Surrogate-model predictions

body-centered tetragonal In(001)/rhombohedral Al2O3(01-12) interface
functional: ML-predicted r²SCAN+rVV10
remark: this method failed a lab check: work of separation
ideal work of separation: 0.5 J m⁻²

Fm-3m Co2FeGa(111) on Im-3m Cr(110)
functional: ML-predicted r²SCAN+rVV10
ideal work of separation: 4.8 J m⁻²

B27-TiB(101)/fcc Al(100) interface
functional: ML-predicted r²SCAN+rVV10
ideal work of separation: 3.5 J m⁻²

Au(001)/WB(110) interface
functional: ML-predicted r²SCAN+rVV10
remark: this method has passed no lab check, and failed one on pairs that react
ideal work of separation: 2.6 J m⁻²